formula  space group  theory  remark  result
amorphous Si49Hf42Ba9 oxide  -  ML-r2SCAN+rVV10  a learned potential made the glass  formation energy per atom -3.31 eV per atom
orthorhombic Ru2NbY2  Immm  ML-r2SCAN meta-GGA  -  Drude plasma frequency 3.98 eV